{"compound": "CuAl₈O₁₂", "space_group": "P4/mnc, #128", "system": "(110)-oriented surface", "method": "ML-r2SCAN", "work function Φ [eV]": 4.32}
{"compound": "Mg₅ZrSr₆", "space_group": "Immm, #71", "method": "ML-r2SCAN", "free-carrier plasma frequency [eV]": 2.35}